Estimated by a model fitted to DFT

alpha-quartz SiO2 in P3221, aluminum atom occupying a silicon site next to selenium in place of one oxygen atom by surrogate HSE06 (remark: shallow levels aren't counted) -> ε(+3/+2) − E_V 0.89 eV